Within ML-r2SCAN with HSE06 band edges, LuSi on AlAs(110) (remark: this method failed a lab check) is found to have a hole Schottky barrier of 1.27 eV.
a Ti3AlC2/3C-SiC(001) Schottky junction was studied in ML-r2SCAN with HSE06 band edges (remark: this method failed a lab check), where its hole Schottky barrier equals 2.02 eV.